Estimates, from a fitted model

# ML-estimated band gap [eV]; ML-estimated Young modulus [GPa]
Ge0.05Ru0.95S1.92: 1.41 300
CdHg0.85Mg0.15SnS4: 2.16 44
Ca1 Cu3 O12 Zr4: 2.10 230
Fe1 N1 O1 Pr1: 0.75 160
SiSbTe1.5S1.5: 1.07 35
CaFe2O4-type BaGd2O4: 4.95 140
Ga0.79Sb0.866As0.134In0.21: 0.54 76
Yb2Re2O7: 1.11 220
Lu0.9La0.1PO4: 8.54 170
Br2 Hg2 N2 Zr1: 2.25 51
Bi0.46Sb1.54Se2.75S0.25: 1.00 39
Cl4 La1 Sb3 Se4: 1.86 34
Cs2Pt3Te0.1S3.9: 1.82 23
YO0.3Se0.7I: 3.06 39
Cu0.8Au0.2Br2: 1.31 19
Ba2 Fe1 Ge2 O1 S6: 2.29 51
Cu1 P15 (#2): 1.31 53
WCl1.5F4.5: 3.86 18
Y0.85Sm0.15O0.7H1.6: 2.94 130
NaNbMoO6 (P-421m): 3.13 100
MgAg1.9Cu0.1GeS4: 2.66 49
K1 Se4 Si1 Sm1: 2.60 34
Cd1 K2 S6 Si2 (#9): 3.34 33
As1 K1 S4 Sn1: 2.11 26